Machine-learning estimates, not calculations

* low quartz (silicon dioxide), Na$_{i}$–Ca$_{Si}$ center: surrogate hybrid DFT (HSE06) (remark: shallow levels aren't counted) transition level above valence band (+1/0) 1.57 eV
* aluminum nitride (AlN), W$_{Al}$–Hf$_{Al}$ center: ML-estimated hybrid DFT (HSE06) binding energy (positive if they attract) (Hf_Al(0) + W_Al(-1) → Hf_Al–W_Al(-1)) 1.44 eV
* zinc blende boron nitride, Co$_{i}$–C$_{N}$ center: estimated hybrid DFT (HSE06) (remark: shallow levels aren't counted) transition level below conduction band (+1/0) 2.84 eV
* ordered Hf$_{0.5}$Zr$_{0.5}$O$_{2}$ [Pc], W$_{Hf}$–B$_{Zr}$ center, ordered mixed crystal: ML-hybrid DFT (HSE06) binding energy (positive if they attract) (B_Zr(-1) + W_Hf(0) → B_Zr–W_Hf(-1)) 0.29 eV
* alpha-aluminum oxide [R$\bar{3}$c], H$_{i}$–Sn$_{Al}$ center: ML-hybrid DFT (HSE06) (remark: shallow levels aren't counted) transition level below conduction band (0/-1) 1.63 eV
* diamond (carbon), Cr$_{i}$–As$_{C}$ center: surrogate hybrid DFT (HSE06) binding energy (positive if they attract) (Fermi level at the conduction band's bottom) 3.19 eV
* gallium(III) nitride (GaN), Si$_{N}$–Se$_{N}$ center: ML-predicted hybrid DFT (HSE06) (remark: shallow levels aren't counted) transition level above valence band (+1/0) 1.23 eV
* β-silicon nitride, Zr$_{Si}$–P$_{Si}$ center: surrogate hybrid DFT (HSE06) (remark: shallow levels aren't counted) transition level above valence band (+1/-1) 3.65 eV
* 4H-SiC [P63mc], P on Si's site next to a vacancy of Si: surrogate hybrid DFT (HSE06) (remark: shallow levels aren't counted) transition level above valence band (+1/0) 0.66 eV
* monoclinic gallium(III) oxide, Mo$_{Ga}$–C$_{O}$ center: ML-estimated hybrid DFT (HSE06) (remark: shallow levels aren't counted) transition level above valence band (0/-1) 3.49 eV
* Si [Fd-3m], Cr migration by the vacancy mechanism, diamond-cubic, on Si's site, paired with a vacancy of Si, charge 0: ML-hybrid DFT (HSE06) migration barrier 1.59 eV
* m-hafnia, H$_{i}$–B$_{Hf}$ center: surrogate hybrid DFT (HSE06) binding energy (positive if they attract) (B_Hf(+1) + H_i(+1) → B_Hf–H_i(+2)) 0.85 eV
* cubic yttria, Mo$_{Y}$–Cl$_{O}$ center: ML-predicted hybrid DFT (HSE06) binding energy (positive if they attract) (Cl_O(+1) + Mo_Y(0) → Cl_O–Mo_Y(+1)) 0.77 eV
* InGaZnO4 [P2/m], Ta on Zn's site next to Ti on Zn's site, an ordered alloy: ML-hybrid DFT (HSE06) (remark: shallow levels aren't counted) transition level below conduction band (+5/+4) 0.96 eV
* zinc-blende GaAs [F-43m], C on As's site next to Hf on Ga's site: surrogate hybrid DFT (HSE06) binding energy (positive if they attract) (C_As(-1) + Hf_Ga(+1) → C_As–Hf_Ga(0)) 0.5 eV
* tetragonal STO, Re$_{i}$ diffusion, charge state +3: ML-estimated DFT (r2SCAN) migration barrier 2.14 eV
* cubic indium(III) oxide, Sn$_{In}$–Ba$_{In}$ center: ML-hybrid DFT (HSE06) binding energy (positive if they attract) (Ba_In(-1) + Sn_In(+1) → Ba_In–Sn_In(0)) 0.49 eV
* zinc(II) oxide (ZnO), Re$_{Zn}$–Li$_{Zn}$ center: ML-predicted hybrid DFT (HSE06) binding energy (positive if they attract) (Li_Zn(-1) + Re_Zn(+2) → Li_Zn–Re_Zn(+1)) 1.04 eV
* zircon-type hafnium orthosilicate, N$_{i}$ diffusion, charge state +1: ML-predicted DFT (r2SCAN) migration barrier 1.83 eV
* zinc blende ZnS [F$\bar{4}$3m], Va$_{S}$–P$_{Zn}$ center: estimated hybrid DFT (HSE06) (remark: shallow levels aren't counted) transition level above valence band (+1/0) 2.08 eV